According to ML-RPBE, the (112) surface of Eu2TiO4 (I4/mmm) has an adsorption energy of OH calculated with the RPBE functional of -1.25 eV.
At the ML-DFT-r2SCAN level, the (100) facet of Ti2VB2 (P4/mbm) shows an adsorption energy of CO calculated with the r²SCAN functional of -3.43 eV.
At the ML-DFT-r2SCAN level, the (101) facet of Ca3Ga2As4 (C2/c) shows a r²SCAN adsorption energy of O of -0.17 eV.
At the ML-RPBE level, the (001) facet of Ti6Ni2Ag2Se13 (P1) shows an adsorption energy of atomic hydrogen at the GGA-RPBE level of 0.42 eV.
At the ML-RPBE level, the (100) facet of LaAsS (Pnma) shows an adsorption energy of atomic nitrogen at the GGA-RPBE level of 2.10 eV.
At the ML-RPBE level, the (10-10) surface of Rb3NaAu6Se5 (P31m) shows an adsorption energy of OH calculated with the RPBE functional of 0.79 eV.
At the ML-RPBE level, the (0001) facet of AlSi6Se8 (R-3) shows an adsorption energy of atomic nitrogen at the GGA-RPBE level of 0.27 eV.
According to ML-RPBE, the (001) facet of BaMg6Si2 (C2/m) has an adsorption energy of OH calculated with the RPBE functional of -1.60 eV.
At the ML model of the study of adsorption in HSE06+D4 (starting from r²SCAN's structures) level, the (10-12) facet of Pu2Co3Sb (P6_3/mmc) shows a CO adsorption energy (HSE06+D4) of -2.39 eV.
According to an ML model of the study of adsorption in HSE06 (starting from r²SCAN's structures), the (-111) facet of C11H15N3OS (P-1) has an energy of adsorption of NH3 from the Heyd–Scuseria–Ernzerhof (HSE06) functional of -0.55 eV.
At the ML model of the study of adsorption in HSE06 (starting from r²SCAN's structures) level, the (001) surface of SrSnO2 (Pbca) shows an energy of adsorption of H2O from the Heyd–Scuseria–Ernzerhof (HSE06) functional of -0.67 eV.
At the ML-RPBE level, the (111) facet of Ta2Nb3Mo (Cmmm) shows an adsorption energy of CO calculated with the RPBE functional of -2.33 eV.
According to ML-DFT-r2SCAN, the (110) facet of Y4In4O11 (P1) has a r²SCAN adsorption energy of H of -0.51 eV.
According to an ML model of the study of adsorption in HSE06+D4 (starting from r²SCAN's structures), the (001) facet of La2Rh3Sb2 (Pnma) has an energy of adsorption of sulfur from D4-corrected HSE06 of -2.50 eV.
At the ML-RPBE level, the (110) surface of La2PbN3 (I4/mmm) shows an adsorption energy of atomic nitrogen at the GGA-RPBE level of 0.80 eV.
According to ML-RPBE, the (213) surface of RaLi2GeS4 (I-42m) has an adsorption energy of CH3 calculated with the RPBE functional of 1.45 eV.
According to ML-DFT-r2SCAN, the (112) facet of MgTaTi4RuO8 (P4/mmm) has a r²SCAN adsorption energy of F of -2.59 eV.
At the ML-BEEF-vdW, on RPBE's structures level, the (001) surface of Co3B4 (Immm) shows a BEEF-vdW hydrogen adsorption energy E_ads of -0.11 eV.
At the ML-RPBE level, the (31-1) facet of La2Ti2C3 (C2/m) shows an adsorption energy of atomic hydrogen at the GGA-RPBE level of -0.93 eV.
According to ML-DFT-r2SCAN, the (100) facet of IrAu4In8 (I4/mmm) has a r²SCAN adsorption energy of H of -0.23 eV.
According to ML-RPBE, the (110) surface of NbC (Fm-3m) has an adsorption energy of CO calculated with the RPBE functional of -1.27 eV.
At the ML-RPBE level, the (101) facet of Ca2Cu3Sn5 (Ibam) shows an adsorption energy of CO calculated with the RPBE functional of -0.48 eV.
At the ML-RPBE level, the (010) surface of YNbNi2SnGe (Pm) shows an adsorption energy of atomic oxygen at the GGA-RPBE level of -1.76 eV.
At the ML model of the study of adsorption in HSE06 (starting from r²SCAN+rVV10's structures) level, the (100) surface of BaCuAs (Pnma) shows an energy of adsorption of CO from the Heyd–Scuseria–Ernzerhof (HSE06) functional of -0.85 eV.
According to ML-RPBE, the (11-1) surface of Zn7Cr8CuAu16 (Cm) has an adsorption energy of COOH calculated with the RPBE functional of -0.55 eV.
At the ML-BEEF-vdW, on RPBE's structures level, the (110) surface of BaC2 (Cmcm) shows a BEEF-vdW hydrogen adsorption energy E_ads of 0.24 eV.
At the ML-RPBE level, the (001) surface of V2Mn2Ga (I4mm) shows an adsorption energy of atomic oxygen at the GGA-RPBE level of -1.35 eV.
At the ML-RPBE level, the (001) facet of Zr8Zn3Fe3Ni2Rh8 (P2/m) shows an adsorption energy of atomic carbon at the GGA-RPBE level of 2.26 eV.
At the ML-DFT-r2SCAN level, the (114) facet of Ni5Mg2Sb (I4/mmm) shows a r²SCAN adsorption energy of F of -1.36 eV.
According to ML-RPBE, the (001) surface of Sc4Ce11NbN16 (P4/mmm) has an adsorption energy of atomic hydrogen at the GGA-RPBE level of -0.16 eV.
At the ML model of the study of adsorption in HSE06 (starting from r²SCAN's structures) level, the (100) facet of La7Se10 (Cc) shows a HSE06-calculated nitrogen adsorption energy ΔE_N of -1.26 eV.
According to ML-RPBE, the (103) facet of Pd2RhH2 (I4/mmm) has an adsorption energy of atomic hydrogen at the GGA-RPBE level of -0.25 eV.